Machine-learning estimates, not calculations

{"compound": "monoclinic HfZrO₄", "space_group": "Pc", "system": "missing O atom adjacent to Mn replacing Hf, an ordered alloy", "method": "ML-estimated HSE06 hybrid DFT", "association energy ((Mn_Hf–V_O)⁺ formed from Mn_Hf⁻ + V_O²⁺, isolated defects minus complex) [eV]": 1.08}
{"compound": "wurtzite GaN", "space_group": "P6₃mc", "system": "Cu replacing Ga adjacent to Ca replacing Ga", "method": "ML-predicted HSE06 hybrid DFT", "association energy ((Ca_Ga–Cu_Ga)⁰ formed from Ca_Ga⁰ + Cu_Ga⁰, isolated defects minus complex) [eV]": 0.66}